Machine-learning estimates:

ML-r²SCAN run on V13Zn6Cu13 (Cmc21) finished: elastic modulus = 156 GPa